triclinic zirconium scandium nickel nitride ZrScNi21N6 in P1 by ML-r2SCAN meta-GGA => mean linear thermal expansion at 300 K 9.4 ppm/K
triclinic As3Ba8K4O4Sb in P1 by ML-r2SCAN, quasi-harmonic to first order => mean linear thermal expansion at 300 K by r2SCAN 18.0 10⁻⁶/K
trigonal thallium gallium molybdenum oxide TlGaMo2O8 in P-3m1 by ML-r2SCAN+U => mean linear thermal expansion at 300 K 12.7 ppm/K
Hf3Co6Si2 in Im-3m by ML-r2SCAN, quasi-harmonic to first order => mean linear thermal expansion at 300 K by r2SCAN 9.0 10⁻⁶/K
rhombohedral scandium chromium oxide Sc3CrO6 in R-3 by ML-r2SCAN, quasi-harmonic to first order => mean linear thermal expansion at 300 K by r2SCAN 6.1 10⁻⁶/K
orthorhombic intermetallic RuIr2Sn7 in Fmm2 by ML-r2SCAN meta-GGA => mean linear thermal expansion at 300 K 9.8 ppm/K
monoclinic indium iron boride In4Fe3B2 in P21/c by ML-r2SCAN meta-GGA => mean linear thermal expansion at 300 K 15.9 ppm/K
Mg5Zn3O8 in P4/mmm by ML-r2SCAN, quasi-harmonic to first order => mean linear thermal expansion at 300 K by r2SCAN 11.4 10⁻⁶/K
monoclinic ruthenium nickel boride RuNi3B4 in Pm by ML-r2SCAN, quasi-harmonic to first order => mean linear thermal expansion at 300 K by r2SCAN 8.6 10⁻⁶/K
monoclinic intermetallic Sc8PtAu2 in C2/m by ML-r2SCAN, quasi-harmonic to first order => mean linear thermal expansion at 300 K by r2SCAN 10.0 10⁻⁶/K
Sc2Hf2O7 in C2/m by ML-r2SCAN, quasi-harmonic to first order => mean linear thermal expansion at 300 K by r2SCAN 1.5 10⁻⁶/K
orthorhombic intermetallic IrPd2 in Pnma by ML-r2SCAN, quasi-harmonic to first order => mean linear thermal expansion at 300 K by r2SCAN 10.0 10⁻⁶/K
SrLaMg6Ag4 in P6/mmm by ML-r2SCAN meta-GGA => mean linear thermal expansion at 300 K 17.4 ppm/K
YMo3N6 in P-1 by ML-r2SCAN, quasi-harmonic to first order => mean linear thermal expansion at 300 K by r2SCAN 5.7 10⁻⁶/K
trigonal potassium thallium beryllium fluoride KTl3Be2F8 in P-3m1 by ML-r2SCAN, quasi-harmonic to first order => mean linear thermal expansion at 300 K by r2SCAN 28.2 10⁻⁶/K
tetragonal intermetallic SrPdHf3 in I4mm by ML-r2SCAN meta-GGA => mean linear thermal expansion at 300 K 9.1 ppm/K
monoclinic C12H14BiBr5N2 in P21/c by ML-r2SCAN+rVV10, quasi-harmonic to first order => mean linear thermal expansion at 300 K by r2SCAN 21.8 10⁻⁶/K
monoclinic strontium zinc oxide Sr2ZnO3 in C2/c by ML-r2SCAN meta-GGA => mean linear thermal expansion at 300 K 12.7 ppm/K
Mn2Fe3Ga4 in I4/mmm by ML-r2SCAN, quasi-harmonic to first order => mean linear thermal expansion at 300 K by r2SCAN 14.9 10⁻⁶/K
orthorhombic zirconium titanium nitride ZrTi2N3 in Fddd by ML-r2SCAN, quasi-harmonic to first order => mean linear thermal expansion at 300 K by r2SCAN 7.6 10⁻⁶/K
monoclinic lithium titanium oxide Li2TiO3 in C2/c by ML-r2SCAN, quasi-harmonic to first order => mean linear thermal expansion at 300 K by r2SCAN 19.8 10⁻⁶/K
rhombohedral lanthanum uranium selenide La6USe12 in R-3 by ML-r2SCAN, quasi-harmonic to first order => mean linear thermal expansion at 300 K by r2SCAN 11.2 10⁻⁶/K
monoclinic gadolinium vanadium oxide GdVO4 in C2/c by ML-r2SCAN, quasi-harmonic to first order => mean linear thermal expansion at 300 K by r2SCAN 8.7 10⁻⁶/K
Zn2P2O7 in I-4 by ML-r2SCAN meta-GGA => mean linear thermal expansion at 300 K 2.3 ppm/K
TiTcGe in P-62m by ML-r2SCAN, quasi-harmonic to first order => mean linear thermal expansion at 300 K by r2SCAN 7.6 10⁻⁶/K
triclinic B4BaSe10TeZn4 in P1 by ML-r2SCAN meta-GGA => mean linear thermal expansion at 300 K 10.2 ppm/K
hexagonal As4Ga4HgS in P-62c by ML-r2SCAN, quasi-harmonic to first order => mean linear thermal expansion at 300 K by r2SCAN 6.7 10⁻⁶/K
orthorhombic intermetallic Ca2PrTa4 in Immm by ML-r2SCAN, quasi-harmonic to first order => mean linear thermal expansion at 300 K by r2SCAN 10.5 10⁻⁶/K
HgW6O18 in P6 by ML-r2SCAN, quasi-harmonic to first order => mean linear thermal expansion at 300 K by r2SCAN 3.5 10⁻⁶/K
CuGaSeS in Cc by ML-r2SCAN meta-GGA => mean linear thermal expansion at 300 K 9.4 ppm/K
trigonal AsC6Hg in P3 by ML-r2SCAN, quasi-harmonic to first order => mean linear thermal expansion at 300 K by r2SCAN 11.6 10⁻⁶/K
Y3MgAu4 in R-3m by ML-r2SCAN, quasi-harmonic to first order => mean linear thermal expansion at 300 K by r2SCAN 15.6 10⁻⁶/K